ML estimates for possibly hypothetical materials

Calculations on Ba₂Pt₇AlP₃ (I-4m2) with ML-r²SCAN yield a G of 43 GPa.
With ML-HSE06+SOC, we obtain for InP/GaSb₀.₉₃₇₅As₀.₀₆₂₅ on a (001) GaAs substrate (remark: this method failed a lab check) a valence band offset of InP with respect to GaAs₀.₀₆₂₅Sb₀.₉₃₇₅ of -1.3 eV.
With ML-r²SCAN, we obtain for a (3 1 -1)-oriented surface of LiAg₃Pt₂O₆ (C2/m) an ionisation energy of 5.3 eV.
With ML-r²SCAN, we obtain for Ba₃In₃NbSi₂O₁₄ (P321) a mh* of 6 m₀.
Calculations on LaSc₀.₇₅Al₀.₂₅O₃/Pb₀.₅Ba₀.₅ZrO₃ on a (001) YLuO₃ substrate with an ML model of a dielectric-dependent hybrid+SOC (remark: this method failed a lab check) yield a conduction band offset of Ba₀.₅Pb₀.₅ZrO₃ with respect to LaAl₀.₂₅Sc₀.₇₅O₃ of -1.7 eV.
With ML-HSE06+SOC, we obtain for In0.5625Al0.4375As0.875P0.125/InP on InP(001) (remark: this method failed a lab check) a valence band offset of In₀.₅₆₂₅Al₀.₄₃₇₅As₀.₈₇₅P₀.₁₂₅ with respect to InP of 0.2 eV.
Calculations on PbHfO₃/KNb₀.₂₅Ta₀.₇₅O₃ on a (001) K₀.₅Ag₀.₅NbO₃ substrate with an ML model of a dielectric-dependent hybrid+SOC (remark: this method failed a lab check) yield a conduction band offset of KTa₀.₇₅Nb₀.₂₅O₃ with respect to PbHfO₃ of -0.5 eV.
With ML-HSE06, we obtain for Ga₂AsSe₄ (P4/nnc) a predicted energy gap of 2.3 eV.
With ML-PBEsol, we obtain for a (2 1 0)-oriented surface of Ti3P-type Ta₃Si a surface energy per unit area of 2.9 J m-2.
Calculations on MgV2Ni9 (P4/mmm) with ML-r²SCAN yield a free-carrier plasma frequency of 2.0 eV.
Calculations on amorphous Sn₀.₆B₀.₂₈Sr₀.₁₂O₁.₇₄ with ML-r2SCAN+rVV10 (remark: a learned potential made the glass) yield a Young's modulus (Y) of 93 GPa.
With ML-r²SCAN, we obtain for the a-HfO₂/crystalline Tl₃CuN₄ interface, with 2 interfacial O atoms per nm² (remark: a learned potential made the glass) a W_sep (unrelaxed) of 2.1 J m-2.